Output of a DFT surrogate for materials that may not exist (not simulated directly)

Calculations on F₂SeZr (space group No. 62) with ML-HSE yield an estimated energy band gap of 2.64 eV. With ML-HSE, we obtain for Cu₆Ge₅SnY₂ (space group No. 123) an estimated energy band gap of 0.00 eV. Calculations on CuNiO₉P₂Tl (space group No. 62) with ML-HSE yield an estimated energy band gap of 1.38 eV. Calculations on BiBrSe (space group No. 29) with ML-HSE06+D3 yield an estimated energy band gap of 2.14 eV. With ML-HSE, we obtain for Al₄As₄SZn (space group No. 160) an estimated energy band gap of 2.12 eV. With ML-HSE, we obtain for O₈PoTh₃ (space group No. 125) an estimated energy band gap of 3.77 eV. Calculations on F₈O₄Sn₃Sr₃V (space group No. 12) with ML-HSE yield an estimated energy band gap of 2.91 eV. With ML-DD-r²SCANH with spin-orbit coupling, we obtain for As₂BaSb₂ (space group No. 14) an estimated energy band gap of 0.94 eV. With ML-HSE, we obtain for Cu₃Ga₂IrO₆ (space group No. 193) an estimated energy band gap of 2.48 eV. With an ML model of an optimally tuned hybrid with spin-orbit coupling, we obtain for RbIn5S8 (space group Cm) an estimated energy band gap of 2.56 eV. Calculations on P₂PtSr₈ (space group No. 12) with ML-HSE yield an estimated energy band gap of 0.00 eV. Calculations on Br₂O₈ScTh₂V (space group No. 15) with ML-HSE yield an estimated energy band gap of 2.18 eV. With ML-HSE, we obtain for Ba₁₃La₂O₄₈Ti₁₆ (space group No. 160) an estimated energy band gap of 3.95 eV. Calculations on Cd₂GaNaTe₄ (space group No. 31) with ML-HSE yield an estimated energy band gap of 1.91 eV. Calculations on Ca₄Cr₂O₉ (space group No. 15) with ML-HSE yield an estimated energy band gap of 2.05 eV. Calculations on Bi₃In₄Sn₄ (space group No. 2) with ML-HSE yield an estimated energy band gap of 0.00 eV. Calculations on Ti(CO3)2 (space group I-42d) with an ML model of an optimally tuned hybrid with spin-orbit coupling yield an estimated energy band gap of 5.07 eV. With ML-HSE, we obtain for NiO₁₂Rh₃Sr₄ (space group No. 229) an estimated energy band gap of 0.00 eV. Calculations on K4CdP2 (space group R-3m) with ML-HSE yield an estimated energy band gap of 1.51 eV. With ML-HSE, we obtain for AlIn₃Se₄ (space group No. 18) an estimated energy band gap of 1.07 eV. With ML-HSE, we obtain for BiHf₂InO₈ (space group No. 3) an estimated energy band gap of 3.00 eV. With ML-HSE, we obtain for Hg₄STe₃ (space group No. 115) an estimated energy band gap of 0.04 eV. Calculations on Ag₂Bi₉LaTe₁₆ (space group No. 40) with ML-HSE yield an estimated energy band gap of 0.82 eV. With ML-HSE, we obtain for KNa₂O₂Pt (space group No. 58) an estimated energy band gap of 1.74 eV.